# Surrogate-model predictions for possibly hypothetical materials (not first-principles results)

ML-r²SCAN, quasi-harmonic to first order predicts that tetragonal RhNiFe$_{4}$ in P4/mmm has a mean linear thermal expansion coefficient at 300 K from r2SCAN of 10 ×10⁻⁶ K⁻¹. ML-r²SCAN, quasi-harmonic to first order gives tetragonal Ta$_{3}$N in I4/mmm a mean linear thermal expansion coefficient at 300 K from r2SCAN of 5 ×10⁻⁶ K⁻¹. ML-r²SCAN, quasi-harmonic to first order predicts that Y6Cd23 in Fm-3m has a mean linear thermal expansion coefficient at 300 K from r2SCAN of 19 ×10⁻⁶ K⁻¹. ML-r²SCAN, quasi-harmonic to first order gives cubic SnZnLa$_{2}$ in Fm-3m a mean linear thermal expansion coefficient at 300 K from r2SCAN of 15 ×10⁻⁶ K⁻¹. ML-r²SCAN+rVV10, quasi-harmonic to first order predicts that tetragonal V$_{4}$Ba$_{10}$O$_{3}$ in I4/mmm has a mean linear thermal expansion coefficient at 300 K from r2SCAN of 16 ×10⁻⁶ K⁻¹. ML-r²SCAN, quasi-harmonic to first order predicts that orthorhombic Zn$_{2}$Ni in Immm has a mean linear thermal expansion coefficient at 300 K from r2SCAN of 16 ×10⁻⁶ K⁻¹. ML-r²SCAN, quasi-harmonic to first order predicts that rhombohedral Mg$_{4}$GeSi in R-3m has a mean linear thermal expansion coefficient at 300 K from r2SCAN of 15 ×10⁻⁶ K⁻¹. ML-DFT (r2SCAN) gives cubic VSc$_{7}$N$_{8}$ in Fm-3m an average linear thermal expansivity at T = 300 K of 8 ×10⁻⁶ K⁻¹. ML-DFT (r2SCAN) predicts that Rh3SbTe4 in I-42m has an average linear thermal expansivity at T = 300 K of 10 ×10⁻⁶ K⁻¹. ML-r²SCAN, quasi-harmonic to first order predicts that RbCu2Co3O6 in R-3m has a mean linear thermal expansion coefficient at 300 K from r2SCAN of 7 ×10⁻⁶ K⁻¹. ML-r²SCAN, quasi-harmonic to first order gives tetragonal Ni$_{3}$HfP$_{2}$ in I4$_{1}$md a mean linear thermal expansion coefficient at 300 K from r2SCAN of 11 ×10⁻⁶ K⁻¹. ML-r²SCAN+rVV10, quasi-harmonic to first order gives cubic Pu$_{2}$La$_{2}$O$_{7}$ in Fd-3m a mean linear thermal expansion coefficient at 300 K from r2SCAN of 9 ×10⁻⁶ K⁻¹. ML-r²SCAN, quasi-harmonic to first order gives MgNb2O6 in Pbcn a mean linear thermal expansion coefficient at 300 K from r2SCAN of 6 ×10⁻⁶ K⁻¹. ML-r²SCAN, quasi-harmonic to first order gives orthorhombic V$_{2}$Nb$_{3}$B$_{6}$ in Cmmm a mean linear thermal expansion coefficient at 300 K from r2SCAN of 5 ×10⁻⁶ K⁻¹. ML-DFT (r2SCAN) predicts that CsCa3MgSi2As3 in P4mm has an average linear thermal expansivity at T = 300 K of 16 ×10⁻⁶ K⁻¹. ML-r²SCAN+rVV10 predicts that rhombohedral HfTe$_{2}$ in R-3m has an average linear thermal expansivity at T = 300 K of 14 ×10⁻⁶ K⁻¹. ML-DFT (r2SCAN) gives monoclinic SiAs$_{9}$ in C2/m an average linear thermal expansivity at T = 300 K of 12 ×10⁻⁶ K⁻¹. ML-r²SCAN, quasi-harmonic to first order gives cubic IrSi in P2$_{1}$3 a mean linear thermal expansion coefficient at 300 K from r2SCAN of 6 ×10⁻⁶ K⁻¹. ML-r²SCAN, quasi-harmonic to first order predicts that orthorhombic NiHoSi in Pnma has a mean linear thermal expansion coefficient at 300 K from r2SCAN of 11 ×10⁻⁶ K⁻¹. ML-r²SCAN, quasi-harmonic to first order gives rhombohedral Pb$_{3}$Ga$_{2}$Sr$_{2}$ in R-3m a mean linear thermal expansion coefficient at 300 K from r2SCAN of 20 ×10⁻⁶ K⁻¹. ML-DFT (r2SCAN) predicts that Hf2MgGa2Ge5O18 in P-3m1 has an average linear thermal expansivity at T = 300 K of 3 ×10⁻⁶ K⁻¹. ML-DFT (r2SCAN) predicts that monoclinic Al$_{3}$Ta$_{6}$Ca$_{7}$C$_{13}$ in C2/m has an average linear thermal expansivity at T = 300 K of 7 ×10⁻⁶ K⁻¹. ML-r²SCAN, quasi-harmonic to first order gives Th3Sc6PaO18 in P1 a mean linear thermal expansion coefficient at 300 K from r2SCAN of 8 ×10⁻⁶ K⁻¹. ML-r²SCAN, quasi-harmonic to first order gives tetragonal TlSc$_{2}$Mg$_{2}$S$_{2}$ in I-4 a mean linear thermal expansion coefficient at 300 K from r2SCAN of 15 ×10⁻⁶ K⁻¹.